Rough figures, taken from calculations and perturbed at random

{"compound": "bulk 2H-MoS2", "system": "nearest-neighbor pair of the molybdenum vacancy and substitutional selenium on the sulfur sublattice", "method": "approximate HSE06", "remark": "Se_S–v_Mo(-3) may not be converged; v_Mo(-3) may not be converged", "pair binding energy at total charge -3 [eV]": -0.23}
{"compound": "HfZrO4", "space_group": "Pc", "system": "nearest-neighbor pair of Ti replacing a Hf atom and substitutional La on the Hf sublattice, an ordered alloy", "method": "approximate HSE06", "neutral binding energy [eV]": 0.03}
{"compound": "ZrN", "space_group": "Fm-3m", "system": "F substituting N and migrating via a N vacancy, rock-salt", "method": "approximate r2SCAN", "migration energy (in all three dimensions) [eV]": 2.51}
{"compound": "Y2O3", "system": "N_O bound to a nearest-neighbour O vacancy, q = -1, bixbyite", "method": "approximate r2SCAN", "remark": "At the highest saddle the closed shell isn't the lowest electronic state", "migration energy (in all three dimensions) [eV]": 2.05}
{"compound": "wurtzite GaN", "space_group": "P63mc", "system": "first-neighbour pair formed by Sc on the Ga sublattice and C occupying one Ga site", "method": "approximate HSE06", "transition level for +1/0 relative to the VBM [eV]": 3.23}
{"compound": "Al2O3", "space_group": "R-3c", "system": "interstitial Si diffusion, corundum, charge +4", "method": "approximate HSE06", "remark": "r2SCAN's barrier changed by +0.51 eV from the smaller supercell to the larger, so it may not be converged in the cell's size", "migration barrier (in all three dimensions) [eV]": 3.32}
{"compound": "crystalline InGaZnO4, with Ga and Zn ordered in rows", "system": "interstitial O atom next to the Ga_Zn substitutional defect", "method": "approximate HSE06", "binding energy of the neutral pair [eV]": 0.62}
{"compound": "3C-SiC", "system": "Pd in interstitial configuration carrying total charge 0", "method": "approximate r2SCAN", "migration energy (in all three dimensions) [eV]": 1.85}
{"compound": "polar orthorhombic HfO2", "space_group": "Pca21", "system": "nearest-neighbor pair of an O_i interstitial and an oxygen interstitial", "method": "approximate HSE06", "+2/0 level, VBM-referenced [eV]": 1.73}
{"compound": "β-Ga2O3", "space_group": "C2/m", "system": "C in place of one O atom paired with a vacancy on the O site", "method": "approximate HSE06", "remark": "the host may rearrange around C_O–v_O(+4)", "transition level above valence band (+4/+2) [eV]": 1.61}
{"compound": "quartz-type GeO2", "system": "complex of Si at a Ge site and the Ge vacancy", "method": "approximate HSE06", "remark": "Si_Ge–v_Ge(-4) may not be converged; Si_Ge–v_Ge can rearrange into a lower defect; v_Ge(-4) may not be converged; v_Ge can rearrange into a lower defect", "binding energy (positive if they attract) (Si_Ge(0) + v_Ge(-4) → Si_Ge–v_Ge(-4)) [eV]": 0.03}
{"compound": "rhombohedral LiTaO3", "system": "interstitial Be atoms in the +2 charge state", "method": "approximate r2SCAN", "long-range migration barrier (within the (0 0 1) plane) [eV]": 0.66}